Estimates for ideal, clean interfaces

rhombohedral RbTmO2(10-14)/cubic Si(111) was studied in ML-estimated r²SCAN+rVV10, where its ideal work of separation equals 1.4 J m⁻². Within ML-estimated r²SCAN+rVV10, α-W(110)/NiAs-type RhTe(10-11) is found to have an ideal work of separation of 3.8 J m⁻². Within ML-estimated r²SCAN+rVV10, orthorhombic Pd3B(001)/tetragonal TiAl3(112) is found to have an ideal work of separation of 3.6 J m⁻². rhombohedral FeBO3(10-11)/orthorhombic SrCaSi(100) was studied in ML-estimated r²SCAN+rVV10, where its ideal work of separation equals 2.2 J m⁻². D0a Cu3Al(001)/bct In(001) was studied in ML-estimated r²SCAN+rVV10, where its ideal work of separation equals 1.9 J m⁻². Within ML-estimated r²SCAN+rVV10, orthorhombic Bi2MoO6(110)/cubic ZnSe(100) is found to have an ideal work of separation of 0.6 J m⁻². Within ML-estimated r²SCAN+rVV10, L12 TmIn3(110)/orthorhombic CaBr2(110) (remark: this method failed a lab check: work of separation) is found to have an ideal work of separation of 0.6 J m⁻². Within ML-estimated r²SCAN+rVV10, tetragonal MoO2(001)/cubic ScS(100) is found to have an ideal work of separation of 1.7 J m⁻². hexagonal Ru(10-11)/body-centered cubic Nb(111) was studied in ML-estimated r²SCAN+rVV10, where its ideal work of separation equals 5 J m⁻². Pm-3m LuMg(111) on Fd-3m TiW(111) [bcc (111)] was studied in ML-estimated r²SCAN+rVV10, where its ideal work of separation equals 3.5 J m⁻². Within ML-estimated r²SCAN+rVV10, face-centered cubic Ni(100)/orthorhombic Ru5Si3(100) is found to have an ideal work of separation of 4.5 J m⁻². tetragonal WSi2(001)/cubic Rb2Te(111) was studied in ML-estimated r²SCAN+rVV10 (remark: this method failed a lab check: work of separation), where its ideal work of separation equals 0.4 J m⁻². Within ML-estimated r²SCAN+rVV10, antifluorite Rh2P(100)/face-centered cubic Rh(111) is found to have an ideal work of separation of 4.5 J m⁻². hexagonal LaZn5(11-21)/orthorhombic Nb2C(100) was studied in ML-estimated r²SCAN+rVV10, where its ideal work of separation equals 3.5 J m⁻². Within ML-estimated r²SCAN+rVV10, orthorhombic Gd3GaO6(110)/t-HfO2(001) is found to have an ideal work of separation of 1.6 J m⁻². tetragonal TiAlN2(110) [rock salt (100)]/cubic ScAl3(110) was studied in ML-estimated r²SCAN+rVV10, where its ideal work of separation equals 1.4 J m⁻². Within ML-estimated r²SCAN+rVV10, the Mo(110)/wurtzite-type AlN(11−20) interface (remark: this method failed its lab check) is found to have an ideal work of separation of 2.5 J m⁻². Within ML-estimated r²SCAN+rVV10, Pm-3m LaCd(100) on I4/mcm Ta2Ni(211) is found to have an ideal work of separation of 2.8 J m⁻². the Pd(111)/bismite-type Bi2O3(010) interface was studied in ML-estimated r²SCAN+rVV10 (remark: this method failed a lab check: a work of adhesion's change between two substrates), where its ideal work of separation equals 1 J m⁻². Within ML-estimated r²SCAN+rVV10, tetragonal NbAs(001)/rhombohedral BaGeF6(11-20) (remark: this method failed a lab check: work of separation) is found to have an ideal work of separation of 1 J m⁻². D8m W5Si3(110)/D8m V5Si3(101) was studied in ML-estimated r²SCAN+rVV10, where its ideal work of separation equals 4.7 J m⁻². Within ML-estimated r²SCAN+rVV10, P63/mmc Co(10-11) on Fm-3m CeO2(111) (remark: this method failed a lab check: work of separation) is found to have an ideal work of separation of 1.9 J m⁻². the Rh(001)/scheelite-type PbWO4(101) interface was studied in ML-estimated r²SCAN+rVV10 (remark: this method failed a lab check: a work of adhesion's change between two substrates), where its ideal work of separation equals 1.1 J m⁻². tetragonal Ta2Ni(110)/cubic Laves phase MgCu2(111) was studied in ML-estimated r²SCAN+rVV10, where its ideal work of separation equals 4.5 J m⁻².